At the ML-r2SCAN level, the (11-20) surface of Ca2 La1 N2 Na5 (#164) shows a work function Φ of 2.65 eV.
At the ML-r2SCAN level, the (10-11) surface of Ca3La12NiIrPt12 (R-3m) shows a work function Φ of 2.79 eV.